Estimates, from a fitted model

compound | ML-estimated band gap [eV]
lanthanum holmium niobium oxide La0.4Ho2.6NbO7 = 3.8
potassium beryllium thallium oxide KBe2Tl3O7 = 2.2
magnesium tantalum nitride Mg2TaN3 = 2.4
(SH4)3TaO8 = 4.1
MnP2 = 0.38
Ge2MnO4Zn = 2.5
CsGeCl2.07Br0.93 = 3.0
Cs2SnI5.78Br0.22 = 1.3
barium titanium tin oxide BaTi0.95Sn0.05O3 = 3.2
gallium platinum iodide GaPt2I7 = 1.6
silver beryllium phosphide AgBeP = 1.0
potassium tin gallium iodide K2Sn0.93Ga0.07I5.93 = 1.4
Cd0.85Zn0.15SiAs2 = 1.6
NiC2S1.4O0.6N2 = 2.7
gallium cobalt oxide GaCoO3 = 2.1
titanium rubidium fluoride Ti2Rb3F9 (P6_3/mmc, #194) = 2.8